Surrogate-model predictions

{"formula": "Fddd RuGa2(001) on R-3m Tl2O(0001)", "xc": "ML-estimated r²SCAN+rVV10", "work of interfacial separation [J m⁻²]": 0.91}
{"formula": "Im-3m K(110) on Pm-3m Sr3SnO(100)", "xc": "ML-estimated r²SCAN+rVV10", "work of interfacial separation [J m⁻²]": 0.62}
{"formula": "I4/mcm TlInSe2(100) on I4/mmm BaO2(110)", "xc": "ML-estimated r²SCAN+rVV10", "work of interfacial separation [J m⁻²]": 0.27}
{"formula": "Fm-3m Ag(110) on a P3121 AlAsO4(01-12) substrate", "xc": "ML-estimated r²SCAN+rVV10", "remark": "this method failed a lab check: work of separation", "work of interfacial separation [J m⁻²]": 1.25}
{"formula": "Cmcm CaTi2O4(010) on a Pm-3m Ti3AlC(111) substrate", "xc": "ML-estimated r²SCAN+rVV10", "work of interfacial separation [J m⁻²]": 3.79}
{"formula": "Fm-3m Pd(111) on a Pmn21 Te2SO7(110) substrate", "xc": "ML-estimated r²SCAN+rVV10", "remark": "this method failed a lab check: work of separation", "work of interfacial separation [J m⁻²]": 0.96}
{"formula": "Pnnm PtGe2(101) on a Cmcm NiB(010) substrate", "xc": "ML-estimated r²SCAN+rVV10", "work of interfacial separation [J m⁻²]": 2.18}
{"formula": "Pm-3m NbRh3(110) on a R-3m NaErS2(10-14) substrate", "xc": "ML-estimated r²SCAN+rVV10", "remark": "this method failed a lab check: work of separation", "work of interfacial separation [J m⁻²]": 1.78}
{"formula": "P-6m2 TaN(10-10) on P6/mmm TaB2(10-11)", "xc": "ML-estimated r²SCAN+rVV10", "work of interfacial separation [J m⁻²]": 1.93}
{"formula": "P63/mmc Ru(0001) on an I-42d AgGaSe2(110) substrate", "xc": "ML-estimated r²SCAN+rVV10", "remark": "this method failed a lab check: work of separation", "work of interfacial separation [J m⁻²]": 1.99}
{"formula": "I4/mmm TiGa3(001) on a Pbca ZnAs(100) substrate", "xc": "ML-estimated r²SCAN+rVV10", "remark": "this method failed a lab check: work of separation", "work of interfacial separation [J m⁻²]": 1.62}
{"formula": "F-43m DyNiSb(100) on a C2/m Al2O3(100) substrate", "xc": "ML-estimated r²SCAN+rVV10", "work of interfacial separation [J m⁻²]": 0.76}